According to ML-RPBE, NiScGe3(100) surface (I4mm, No. 107) has a CH3 adsorption energy using the revised PBE functional of Hammer, Hansen and Nørskov of 0.84 eV.